Estimated by a model fitted to DFT

P63/mmc Zr(10-10) on C2/m In2Si2O7(110) by surrogate r²SCAN+rVV10 (remark: this method failed a lab check: work of separation) => work of separation W_sep 3.2 J/m^2